Calculated results with some random noise added

Crystal  Symmetry  Case  Theory  Remark  Result
ferroelectric orthorhombic HfO2  -  H(i)-V(O) pair  approximate HSE06  the atom fills the vacancy  (-/+) level relative to the valence band maximum 5.32 eV
α-Al2O3  -  Ti(Al)-F(O) pair  approximate HSE06  -  (2-/0) level relative to the valence band maximum 7.56 eV
c-BN  -  Si(B)-Mg(B) pair  approximate HSE06  at or just beyond a band edge in HSE06  (2-/0) level relative to the valence band maximum 6.03 eV
Si-I  -  Co(i)-In(Si) pair  approximate HSE06  at or just beyond a band edge in HSE06  (0/+) level relative to the valence band maximum -0.25 eV
B1 MgO  -  Ti(Mg)-Li(Mg) pair  approximate HSE06  -  (-/0) level relative to the valence band maximum 5.15 eV
monoclinic ZrO2  P21/c  Cl on O's site next to F on O's site  approximate HSE06  -  (2+/4+) level relative to the valence band maximum 0.25 eV
4H-SiC  -  Ti(Si)-Cl(C) pair  approximate HSE06  -  (0/+) level relative to the valence band maximum 2.16 eV
bixbyite In2O3  -  Mg(In)-Al(In) pair  approximate HSE06  the host may rearrange around Al_In–Mg_In(+1)  (0/+) level relative to the valence band maximum 1.05 eV
α-quartz SiO2  -  Li(i)-V(Si) pair  approximate HSE06  the host may rearrange around v_Si–Li_i(-1)  (2-/-) level relative to the valence band maximum 4.02 eV
Ga1 In1 O4 Zn1  P2/m  N(O)-N(O) pair, ordered arrangement of the alloy atoms  approximate HSE06  N_O–N_O(+4) can rearrange into a lower defect; N_O–N_O(+4) may not be converged; N_O–N_O(+3) may not be converged  (3+/4+) level relative to the valence band maximum 1.36 eV
sphalerite (ZnS)  -  Al(Zn)-Ag(Zn) pair  approximate HSE06  -  (0/+) level relative to the valence band maximum 0.4 eV
HfSiO4  I41/amd  N on O's site next to P on Si's site  approximate HSE06  -  (2-/0) level relative to the valence band maximum 6.08 eV
α-GaN  -  F(i)-F(i) pair  approximate HSE06  -  (2-/-) level relative to the valence band maximum 2.37 eV
alpha-quartz GeO2  P3_121  V(O)-V(Ge) pair  approximate HSE06  the host may rearrange around v_Ge–v_O(-4); v_Ge–v_O(-4) may not be converged; v_Ge–v_O can rearrange into a lower defect  (4-/2-) level relative to the valence band maximum 5.16 eV
wurtzite AlN  -  N(i) center  approximate HSE06  -  (-/0) level relative to the valence band maximum 2.91 eV
ordered Hf0.5Zr0.5O2  Pc  H(i)-Y(Hf) pair, ordered arrangement of the alloy atoms  approximate HSE06  -  (0/+) level relative to the valence band maximum 0.56 eV